# Learned estimates of DFT results (not simulated directly)

melt-quenched amorphous (Y2O3)0.8(Al2O3)0.2 by ML-r²SCAN (remark: a learned potential made the glass) → low-frequency dielectric constant 16.7
SiSeS [Cmmm], fluorine incorporated on the sulfur sublattice (FS), in the growth regime where the defect forms most readily by ML-r2SCAN+rVV10 with HSE06 band edges (remark: further charges may be stable) → formation energy with the Fermi level at midgap 1.71 eV
antimony [R-3m], isolated Al solute atom by ML-r2SCAN+rVV10 → solution energy E_sol (elemental solute reference) 0.34 eV
Re16H20CaO12P2 [P-1] by ML-r2SCAN+rVV10 → shear modulus of elasticity 26.1 GPa